Surrogate-model predictions

Within ML-estimated r2SCAN+rVV10, the Ru(10-11)/ZrB2(10-11) interface is found to have an interfacial work of separation of 4.57 J m⁻².
Within ML-estimated r2SCAN+rVV10, the Nb(110)/TmTl(111) interface is found to have an interfacial work of separation of 2.64 J m⁻².
Pm-3n W(100) on Pnma NdBO3(101) was studied in ML-estimated r2SCAN+rVV10 (remark: this method failed a lab check: work of separation), where its interfacial work of separation equals 1.68 J m⁻².
Within ML-estimated r2SCAN+rVV10, the CaCd2Sb2(0001)/Mg2Si(111) interface is found to have an interfacial work of separation of 1.51 J m⁻².
the Li(110)/HfO2(001) [Pbca] interface was studied in ML-estimated r2SCAN+rVV10 (remark: this method failed a lab check: work of separation), where its interfacial work of separation equals 1.82 J m⁻².
Within ML-estimated r2SCAN+rVV10, the TiSi2(111) [Fddd]/Ta5Ge3(110) interface is found to have an interfacial work of separation of 3.81 J m⁻².
the Mg(10-11)/SrNbO3(010) interface was studied in ML-estimated r2SCAN+rVV10, where its interfacial work of separation equals 1.17 J m⁻².
the NbGa3(101)/YTaO4(010) interface was studied in ML-estimated r2SCAN+rVV10 (remark: this method failed a lab check: work of separation), where its interfacial work of separation equals 0.86 J m⁻².
the ScNi2(111)/Li2CeP2(0001) interface was studied in ML-estimated r2SCAN+rVV10 (remark: this method failed a lab check: work of separation), where its interfacial work of separation equals 1.93 J m⁻².
the HfSi(001)/Nb2O5(111) interface was studied in ML-estimated r2SCAN+rVV10 (remark: this method failed a lab check: work of separation), where its interfacial work of separation equals 1.76 J m⁻².
Within ML-estimated r2SCAN+rVV10, Fm-3m YH2(110) on R32 Ni3Se2(10-11) is found to have an interfacial work of separation of 1.64 J m⁻².
the Sn(110)/Ti2O3(11-20) interface was studied in ML-estimated r2SCAN+rVV10, where its interfacial work of separation equals 0.95 J m⁻².